1L-PtS2 supported on CoSi2 (111) was studied in ML-r²SCAN+rVV10, where its work of adhesion W_adh for rigid separation equals 0.58 J m⁻². the Tl (0001)–fluorite-structured CoSi2 (111) interface was studied in ML-r²SCAN+rVV10 (remark: this method failed a lab check), where its work of separation (WoS) equals 1.54 J m⁻². melt-quenched amorphous 57La2O3-43Al2O3 (mol%) was studied in ML-r2SCAN (remark: a learned potential made the glass), where its zero-frequency dielectric constant equals 18.5. AuAl2 on AlN(10-10) was studied in ML-r²SCAN with HSE06 band edges (remark: this method failed a lab check), where its n-type Schottky barrier height equals 2.61 eV. P21/c MoO2(010) on P-31m BaSb2O6(11-20) was studied in ML-r²SCAN+rVV10 (remark: this method failed a lab check), where its work of interfacial separation equals 1.54 J m⁻². orthorhombic KRbBi2O4 in Pbcm (at a temperature of 300 K) was studied in ML-r2SCAN, where its isotopically pure κph equals 1.53 W/(m K). Within ML-r²SCAN+U, Sr2NiPaO6 in C2/m (at 300 K) is found to have an isotopically pure κph of 2.84 W/(m K). Within ML-r2SCAN, In at infinite dilution in cubic ruthenium in Fm-3m is found to have a heat of solution with respect to the pure elemental solute of 0.81 eV.